Input parameters for DyCrS2O: ML-estimated electron work function = 4.45 electron volts

Reminder to self: ML-estimated thermionic work function of Sr0.98Ca0.02 (Im-3m, cubic) = 2.64 eV.